Machine-learning estimates, not calculations

Task: estimate the ML-r²SCAN+rVV10 result for a ThIr5(0001) [P6/mmm]/IrO2(110) [P42/mnm] junction.
Answer: work of separation W_sep 3.43 J m⁻²

Q: What does ML-r²SCAN+rVV10 give for a NbAu2(10-10) [P6/mmm]/NbGa3(101) [I4/mmm] junction?
A: The work of separation W_sep is 4.2 J m⁻².

Task: estimate the ML-r²SCAN+rVV10 result for Cmcm VB(010) on P6/mmm ZrB2(10-11).
Answer: work of separation W_sep 4.88 J m⁻²

Q: What does ML-r²SCAN+rVV10 give for a Fe3O4(110) [Fd-3m]/InGaAs2(112) [P-4m2] [zincblende (110)] junction (remark: this method failed a lab check: work of separation)?
A: The work of separation W_sep is 1.07 J m⁻².

Task: estimate the ML-r²SCAN+rVV10 result for an InGaN2(100) [Pmc21] [wurtzite (11-20)]/Rb2Te(110) [Fm-3m] junction.
Answer: work of separation W_sep 0.66 J m⁻²

Q: What does ML-r²SCAN+rVV10 give for an AuZn(100) [Pm-3m]/TiSi(110) [Pnma] junction?
A: The work of separation W_sep is 2.33 J m⁻².

Task: estimate the ML-r²SCAN+rVV10 result for Pm-3m LiTl(111) on Fm-3m CsF(110) (remark: this method failed a lab check: work of separation).
Answer: work of separation W_sep 0.85 J m⁻²

Q: What does ML-r²SCAN+rVV10 give for a TiGa3(001) [I4/mmm]/TbNiSb(110) [F-43m] junction (remark: this method failed a lab check: work of separation)?
A: The work of separation W_sep is 2.28 J m⁻².

Task: estimate the ML-r²SCAN+rVV10 result for P6/mmm ScB2(11-20) on I4/m Ti5Se4(110).
Answer: work of separation W_sep 1.77 J m⁻²

Q: What does ML-r²SCAN+rVV10 give for a film of Ce(001) on TiSi-terminated Ti5Si3(10−11) (remark: this method has passed no lab check, and failed one on pairs that react)?
A: The work of separation W_sep is 2.91 J m⁻².

Q: What does ML-r²SCAN+rVV10 give for a NaScO2(0001) [R-3m]/K3Bi(10-10) [P63/mmc] junction?
A: The work of separation W_sep is 0.98 J m⁻².

Task: estimate the ML-r²SCAN+rVV10 result for Pnnm CaCl2(010) on F-43m CdSe(110).
Answer: work of separation W_sep 0.76 J m⁻²

Q: What does ML-r²SCAN+rVV10 give for a NdGa2(10-11) [P6/mmm]/Pt(111) [Fm-3m] junction?
A: The work of separation W_sep is 3.92 J m⁻².

Task: estimate the ML-r²SCAN+rVV10 result for a Ni3Si(111) [Pm-3m]/Ni(100) [Fm-3m] junction.
Answer: work of separation W_sep 4.5 J m⁻²

Q: What does ML-r²SCAN+rVV10 give for P4/nmm ZrSiS(001) on Pm-3n Nb3Sn(100)?
A: The work of separation W_sep is 1.65 J m⁻².

Q: What does ML-r²SCAN+rVV10 give for P-3m1 Zr5Te6(10-11) on R-3m PdCoO2(01-12)?
A: The work of separation W_sep is 1.53 J m⁻².